These calculated values have been blurred a little, so none is exact.

Next is Sb_Si at the a-Ti0.33(Si,Ge)0.67/Si0.5Ge0.5 contact (sample 4, plane 2, site 3, neighbors: 1 Ti, 3 Ge, 1 Si), where approximate HSE06+SOC puts the change in n-type Schottky barrier height at -0.22 eV.
The change in n-type Schottky barrier height that approximate HSE06+SOC assigns to As_Si at the a-Ti0.50Si0.50/Si contact (plane 3, site 4, 4 Si neighbours, sample 17) is -0.1 eV.
Approximate HSE06+SOC | Sb_Si at the a-Ti0.50Si0.50/Si contact (plane 3, site 4, 4 Si neighbours, sample 14) | change in n-type Schottky barrier height | -0.2 eV
For P for Si in plane 4 (site 1, with 4 Si as neighbours) at a contact of amorphous Ti0.33Si0.67 on Si, sample 3, approximate r2SCAN (Ansatz, on VASP's structure) gives the change in n-type Schottky barrier height as about -0.9 eV.
For Al_Si at the a-Ti0.50Si0.50/Si contact (plane 3, site 1, 4 Si neighbours, sample 11), the approximate HSE06 (Ansatz, unrelaxed) change in n-type Schottky barrier height is about 0.58 eV.
Turning to the As-for-Si substitution in layer 5 of wide a-Ti0.50(Si,Ge)0.50/Si0.5Ge0.5 interface sample 4 (site 1, NN: 3 Ge + 1 Si), the approximate HSE06+SOC change in n-type Schottky barrier height amounts to -0.2 eV.
Evaluating the change in n-type Schottky barrier height for P_Si at the a-Ti0.50Si0.50/Si contact (plane 4, site 7, 4 Si neighbours, wide sample 5) with approximate r2SCAN (VASP, unrelaxed) gives -0.75 eV.
According to approximate HSE06+SOC, the change in n-type Schottky barrier height for an amorphous Ti0.50Si0.50 contact on Si (sample 1) with B in place of the Si atom at site 8 in the film (adjacent to 7 Ti and 1 Si) equals about 0.12 eV.
When an amorphous Ti0.50Si0.50 contact on Si (sample 1) with Sn in place of the Si atom at site 9 in the film (adjacent to 6 Ti and 3 Si) is treated with approximate r2SCAN (VASP, relaxed, spin orbit: False), the change in n-type Schottky barrier height is about -0.1 eV.
Next is S_Si at the a-Ti0.50Si0.50/Si contact (plane 2, site 1, 4 Si neighbours, sample 14), where approximate r2SCAN (Ansatz, on VASP's structure, k points: 4) puts the change in n-type Schottky barrier height at about -0.1 eV.
Approximate r2SCAN (VASP, unrelaxed, k points: 2, spin: False) | the B-for-Si substitution in layer 1 of a-Co0.50Si0.50/Si interface sample 1 (site 1, NN: 3 Co + 2 Si) | change in n-type Schottky barrier height | 0.1 eV
The approximate HSE06+SOC data give the change in n-type Schottky barrier height for the In-for-Si substitution in layer 3 of a-Ti0.50(Si,Ge)0.50/Si0.5Ge0.5 interface sample 9 (site 1, NN: 2 Ge + 2 Si) as about 0.49 eV.
With exchange and correlation described by approximate r2SCAN (VASP, relaxed, k points: 4, spin orbit: False), the change in n-type Schottky barrier height for In_Si at the a-Pt0.50Si0.50/Si contact (plane 4, site 1, 4 Si neighbours, sample 3) is -0.1 eV.
Modelling the S-doped a-Ti0.33(Si,Ge)0.67/Si0.5Ge0.5 contact (sample 2, dopant on Ge site 4 in plane 2, with 2 Ge and 2 Si neighbors) with approximate r2SCAN (VASP, relaxed), one finds that the change in n-type Schottky barrier height is about -0.74 eV.
What does approximate HSE06+SOC give for the change in n-type Schottky barrier height of Sb_Si at the a-Ni0.50Si0.50/Si contact (plane 3, site 3, 4 Si neighbours, sample 4)? about -0.6 eV.
System: As for Si in plane 1 (site 6, with 4 Ti and 3 Si as neighbours) at a contact of amorphous Ti0.50Si0.50 on Si, wide sample 4; functional: approximate HSE06+SOC; change in n-type Schottky barrier height: 0.2 eV.
Approximate r2SCAN (VASP, relaxed) predicts the change in n-type Schottky barrier height for substitutional As on the Si site (site 5, 8 Ti and 1 Ge neighbors) in the amorphous Ti0.62(Si,Ge)0.38 contact film on Si0.5Ge0.5 (sample 1) to be -0.03 eV.
